Estimated by a model fitted to DFT

1. HfZrO4 [Pc], Ta substituting for Hf next to substitutional As on the Zr site, an ordered alloy: ML-predicted HSE06 Fermi-level-dependent binding energy at the conduction band's bottom -0.67 eV
2. β-Ga2O3 [C2/m], Li_Ga-Sc_Ga pair: estimated HSE06 binding energy of the pair in charge state +1 0.16 eV